Estimates for ideal, clean interfaces

R-3c Fe2O3(01-12) on Pna21 CdP2(010) by ML-r2SCAN+rVV10 => work of separation 0.74 J/m²
Fm-3m Pt(111) on P4/mmm MnPt(110) by ML-r2SCAN+rVV10 => work of separation 4.24 J/m²
YNi2(100) covered by HoS(100) by ML-r2SCAN+rVV10 => work of separation 1.94 J/m²
PdCoO2(01−12) (delafossite type)/Li(110) interface by ML-r2SCAN+rVV10 (remark: this method has passed no lab check, and failed one on pairs that react) => work of separation 2.59 J/m²
Pnma Ca2Sn(001) on P4/nmm LaCuOSe(101) by ML-r2SCAN+rVV10 => work of separation 1.07 J/m²
C2/c Y2MoO6(010) on R-3m NaRhO2(0001) by ML-r2SCAN+rVV10 => work of separation 1.08 J/m²
Im-3m Na(111) on Fm-3m Ir(111) by ML-r2SCAN+rVV10 => work of separation 2.03 J/m²
InOF(101) covered by Ni3Sn4(001) by ML-r2SCAN+rVV10 (remark: this method failed a lab check: work of separation) => work of separation 1.02 J/m²
I4/mcm Nb5Ge3(110) on P63/mmc Cr2AlC(0001) by ML-r2SCAN+rVV10 => work of separation 4.95 J/m²
Pmmn Cu3Al(100) on P-4m2 HgCdTe2(100) [zincblende (110)] by ML-r2SCAN+rVV10 (remark: this method failed a lab check: work of separation) => work of separation 1.13 J/m²
Zn2V2O7(110) covered by SrY2O4(100) by ML-r2SCAN+rVV10 => work of separation 0.93 J/m²
SrNbO3(010) covered by SmRh(100) by ML-r2SCAN+rVV10 => work of separation 2.88 J/m²
SrPd5(0001) covered by TiSi2(001) [Fddd] by ML-r2SCAN+rVV10 => work of separation 4.21 J/m²
CuAlSe2(110) covered by Nb3S4(10-10) by ML-r2SCAN+rVV10 (remark: this method failed a lab check: work of separation) => work of separation 0.92 J/m²
La2TiO5(001) covered by Pd(110) by ML-r2SCAN+rVV10 (remark: this method failed a lab check: work of separation) => work of separation 1.77 J/m²
K2PtCl4(201) covered by LiB3O5(100) by ML-r2SCAN+rVV10 => work of separation 0.39 J/m²
Cmcm LaRh(010) on P213 RhSi(110) by ML-r2SCAN+rVV10 => work of separation 2.49 J/m²
Fe2B(001) covered by Ti2GaN(0001) by ML-r2SCAN+rVV10 => work of separation 5.47 J/m²
Sr4As2O(001) covered by Pm(0001) by ML-r2SCAN+rVV10 (remark: this method failed a lab check: work of separation) => work of separation 1.02 J/m²
RhTe(10-10) covered by Bi(0001) by ML-r2SCAN+rVV10 => work of separation 0.47 J/m²
SiC(110) (zinc blende structure)/Ni(111) interface by ML-r2SCAN+rVV10 (remark: this method failed its lab check) => work of separation 3.72 J/m²
Li(110) covered by Ir4Si5(001) by ML-r2SCAN+rVV10 => work of separation 2.56 J/m²
Sm2O2Se(01-11) covered by NaInS2(10-14) by ML-r2SCAN+rVV10 => work of separation 0.71 J/m²
AlN(10-10) covered by Li(110) by ML-r2SCAN+rVV10 (remark: this method failed a lab check: work of separation) => work of separation 1.57 J/m²
TlF(100) covered by CuSe2(010) by ML-r2SCAN+rVV10 (remark: this method failed a lab check: work of separation) => work of separation 0.27 J/m²
InF3(0001) covered by NbGa3(001) by ML-r2SCAN+rVV10 (remark: this method failed a lab check: work of separation) => work of separation 1 J/m²
O-terminated PtCoO2(0001) (delafossite type)/Ir(001) interface by ML-r2SCAN+rVV10 (remark: this method has passed no lab check, and failed one on pairs that react) => work of separation 2.85 J/m²
I4/mmm Hf3Te2(001) on Fm-3m Cu(111) by ML-r2SCAN+rVV10 => work of separation 0.95 J/m²
SrAgP(10-12) covered by Li2CN2(100) by ML-r2SCAN+rVV10 => work of separation 0.51 J/m²
ZrRu(110) covered by RuO2(110) by ML-r2SCAN+rVV10 => work of separation 4.41 J/m²
Na3AgO2(110) covered by Ba2ZrO4(001) by ML-r2SCAN+rVV10 => work of separation 0.84 J/m²
TiO2(101) [I4_1/amd] covered by InTe(110) by ML-r2SCAN+rVV10 (remark: this method failed a lab check: work of separation) => work of separation 0.43 J/m²